Learned estimates of DFT results for possibly hypothetical materials (not first-principles results).

At the ML-r²SCAN level, MgMoNi6 in P4/mmm shows an estimated band gap of 0.00 eV.

According to ML-r²SCAN, a-Y16.3Si16.3Al5.3O55.8N6.2 (remark: a learned potential made the glass) has an estimated gap with tail states of 3.97 eV.

At the ML-r2SCAN with hybrid band edges level, a film of amorphous Sn0.7Hf0.3O2 on gallium nitride (remark: a learned potential made the glass; this method failed a lab check) shows an electron barrier of -0.52 eV.

At the ML-r2SCAN+U level, the CaCrF6(01-12) surface in R-3 (from the bulk band edges) shows an ionization potential of 8.59 eV.

At the ML model of the study of a defect (r2SCAN, against HSE06's band edges) level, interstitial H in InGaO3 in P63/mmc (remark: further charges may be stable) shows a defect's formation energy in mid-gap, under the growth that favours it of -0.07 eV.

According to ML-r2SCAN+rVV10, the In3Te4Br(110) surface in C2 has an ionization potential of 5.86 eV.

According to ML-r2SCAN+rVV10, the Ta12Mn3P16Se6(001) surface in Pmna has a work function of 5.33 eV.

According to ML-r2SCAN+rVV10, copper thiocyanate in R3m has a shear modulus of 15.6 GPa.